ML-r2SCAN meta-GGA gives SrAu4Sn (C2/m) an estimated band gap of 0.00 eV.
ML-r2SCAN meta-GGA gives Dy and Sb on each other's sites in Ba4DySbO8 (Cmmm) (charge: 0) an energy to exchange two nearby atoms of 1.58 eV.
ML-r2SCAN meta-GGA predicts that Al$_{4}$Ir (I4/m) has an estimated band gap of 0.00 eV.
ML-r2SCAN meta-GGA gives melt-quenched amorphous (MgO)$_{0.453}$(SiO$_{2}$)$_{0.384}$(Sc$_{2}$O$_{3}$)$_{0.163}$ (remark: a learned potential made the glass) a formation energy of -3.15 eV/atom.
ML-r2SCAN+U gives perovskite MnSnO$_{3}$ (Pnma) an energy of formation of -1.95 eV per atom.
ML-r2SCAN+rVV10 predicts that ML BiOBr on a Ca$_{2}$N electrode has a unrelaxed work of separation of 1.56 J/m².
ML-r2SCAN+rVV10 with HSE06 band edges predicts that cubic InSb (110) on tetragonal Ca$_{4}$Sb$_{2}$O (001) has a valence offset (film less substrate) of 0.23 eV.
ML-r2SCAN meta-GGA predicts that Sr2Pt4AuAs3 (P-4m2) has a resistivity at 300 K of 54 μΩ cm.